Machine-learning estimates for real and hypothetical materials (not simulated directly):

crystal; functional; remark; modulus of elasticity [GPa]
melt-quenched amorphous Te0.42Ge0.33Zn0.25O1.75; ML-r2SCAN+rVV10; a learned potential made the glass; 54